Estimated by a model fitted to DFT

We ran ML-estimated r²SCAN+rVV10 on the P42/mnm RuO2(110)/P63/mmc PtSn(10-11) interface and found that its work of separation is 2.04 J/m².
We ran ML-estimated r²SCAN+rVV10 on the Pm-3m MgPd(111)/P63/mmc AuSn(10-10) interface and found that its work of separation is 2.28 J/m².
When the Ti(0001)/polar orthorhombic hafnia-structured ZrO2(100) interface is calculated with ML-estimated r²SCAN+rVV10 (remark: this method failed a lab check: a work of adhesion's change between two substrates), the work of separation is 3.17 J/m².
When the Pm-3n W(110)/P21/c As2Se3(010) interface is calculated with ML-estimated r²SCAN+rVV10 (remark: this method failed a lab check: work of separation), the work of separation is 2.62 J/m².
When the Fm-3m NdTe(100)/Fd-3m Ca2Ta2O7(100) interface is calculated with ML-estimated r²SCAN+rVV10 (remark: this method failed a lab check: work of separation), the work of separation is 1.05 J/m².
We ran ML-estimated r²SCAN+rVV10 on the Fd-3m ZnAl2O4(110)/Pm-3m KZnF3(110) interface and found that its work of separation is 2.22 J/m².
When the Pbcn W2C(010)/I4/mcm CoSn2(110) interface is calculated with ML-estimated r²SCAN+rVV10, the work of separation is 3.21 J/m².
We ran ML-estimated r²SCAN+rVV10 on the I41/amd Sn(110)/Pm-3n V3Sb(110) interface and found that its work of separation is 3.7 J/m².
When the P63/mmc V2AlC(0001)/F-43m AlSb(111)B interface is calculated with ML-estimated r²SCAN+rVV10 (remark: this method failed a lab check: work of separation), the work of separation is 3.29 J/m².
We ran ML-estimated r²SCAN+rVV10 on Pm-3m ErMg(110) on Pm-3m SmRh(110) and found that its work of separation is 2.53 J/m².
We ran ML-estimated r²SCAN+rVV10 on the Pbcn AlTaO4(010)/I4/mmm Na4OI2(001) interface and found that its work of separation is 0.58 J/m².
We ran ML-estimated r²SCAN+rVV10 on Pm-3m MgAg(110) on Im-3m Ta(100) and found that its work of separation is 2.61 J/m².
When Pm-3m ThRh3(110) on P4/mbm Nb3B2(111) is calculated with ML-estimated r²SCAN+rVV10, the work of separation is 5.2 J/m².
When the P63/mmc TaS2(0001)/F-43m CdS(110) interface is calculated with ML-estimated r²SCAN+rVV10 (remark: this method failed a lab check: work of separation), the work of separation is 0.32 J/m².
We ran ML-estimated r²SCAN+rVV10 on the Fm-3m PbSe(100)/F-43m BeS(100) interface and found that its work of separation is 0.65 J/m².
When P63mc ZnO(10-10) on Pna21 ZnCl2(010) is calculated with ML-estimated r²SCAN+rVV10, the work of separation is 0.93 J/m².
When the Cmc21 Cs2Se3(010)/P4/nmm LaCuOS(001) interface is calculated with ML-estimated r²SCAN+rVV10, the work of separation is 0.94 J/m².
We ran ML-estimated r²SCAN+rVV10 on the P21/c MoO2(10-1)/Pmmn Cu3Sn(100) interface and found that its work of separation is 1.13 J/m².
We ran ML-estimated r²SCAN+rVV10 on the Pm-3m TmTl(110)/Fm-3m Rh(111) interface and found that its work of separation is 3.85 J/m².
When the Fm-3m CoSi2(111)/Fm-3m Pb(111) interface is calculated with ML-estimated r²SCAN+rVV10, the work of separation is 1.82 J/m².
When the Pm-3m HoTl(100)/P21/m V2O5(001) interface is calculated with ML-estimated r²SCAN+rVV10 (remark: this method failed a lab check: work of separation), the work of separation is 4.61 J/m².
We ran ML-estimated r²SCAN+rVV10 on the I4/mcm Ir3Si(101)/C2/m Nb2Se(100) interface and found that its work of separation is 3.18 J/m².
When the I-4 Cu2ZnSnS4(001)/P63mc GaN(11-20) interface is calculated with ML-estimated r²SCAN+rVV10, the work of separation is 1.48 J/m².
We ran ML-estimated r²SCAN+rVV10 on RuAl(110) on SnO2(100) (rutile structure) (remark: this method failed a lab check: a work of adhesion's change between two substrates) and found that its work of separation is 2.87 J/m².